Machine-learning estimates, not calculations

{"compound": "rock-salt HgPo (100) covered by cubic Laves phase HfMo2 (110)", "method": "surrogate r²SCAN+rVV10", "separation work [J/m²]": 2.9}
{"compound": "Pt(001) on N-ended Ti3AlN(111) (antiperovskite structure)", "method": "surrogate r²SCAN+rVV10", "remark": "this method has passed no lab check, and failed one on pairs that react", "ideal work of separation (W_sep) [J/m²]": 4.7}
{"compound": "P4mm BaTiO3(100) on P4/nmm BaHfN2(001)", "method": "surrogate r²SCAN+rVV10", "separation work [J/m²]": 3.1}
{"compound": "rhombohedral RbSmS2 (0001) covered by tetragonal Ti2N (110)", "method": "surrogate r²SCAN+rVV10", "remark": "this method failed a lab check: work of separation", "separation work [J/m²]": 1.4}
{"compound": "tetragonal ZrAl3 (001) covered by orthorhombic ZrPtGe (101)", "method": "surrogate r²SCAN+rVV10", "separation work [J/m²]": 3.3}
{"compound": "I4/mmm In(110) on Pnma SrCaGe(001)", "method": "surrogate r²SCAN+rVV10", "remark": "this method failed a lab check: work of separation", "separation work [J/m²]": 1.2}
{"compound": "NaCl-type ThSe (100) covered by antiperovskite Ti3AlC (100)", "method": "surrogate r²SCAN+rVV10", "separation work [J/m²]": 2.7}
{"compound": "α-Al (111) covered by trigonal Ni2In3 (10-10)", "method": "surrogate r²SCAN+rVV10", "separation work [J/m²]": 2.4}
{"compound": "tetragonal Pb2ZrTiO6 (100) [perovskite (110)] covered by bcc V (110)", "method": "surrogate r²SCAN+rVV10", "remark": "this method failed a lab check: work of separation", "separation work [J/m²]": 3.2}
{"compound": "Pd (001)–N-ended ε-Fe2N-type Ta2N (11−21) interface", "method": "surrogate r²SCAN+rVV10", "remark": "this method has passed no lab check, and failed one on pairs that react", "ideal work of separation (W_sep) [J/m²]": 3.1}
{"compound": "cubic Mg2Sn (111) covered by hexagonal LaCu2 (0001)", "method": "surrogate r²SCAN+rVV10", "remark": "this method failed a lab check: work of separation", "separation work [J/m²]": 1.6}
{"compound": "I4/mmm TiH2(101) on Pmc21 AlGaN2(010) [wurtzite (10-10)]", "method": "surrogate r²SCAN+rVV10", "remark": "this method failed a lab check: work of separation", "separation work [J/m²]": 2.4}
{"compound": "I4/mcm Zr2Si(101) on I4/mcm TlInTe2(110)", "method": "surrogate r²SCAN+rVV10", "remark": "this method failed a lab check: work of separation", "separation work [J/m²]": 1.8}
{"compound": "tetragonal CuInSe2 (103) covered by hexagonal Pt2B (10-10)", "method": "surrogate r²SCAN+rVV10", "remark": "this method failed a lab check: work of separation", "separation work [J/m²]": 1.6}
{"compound": "tetragonal BaCu2O2 (001) covered by cubic Cs2TeBr6 (100)", "method": "surrogate r²SCAN+rVV10", "separation work [J/m²]": 0.4}
{"compound": "bcc K (110) covered by fcc Au (111)", "method": "surrogate r²SCAN+rVV10", "separation work [J/m²]": 1.3}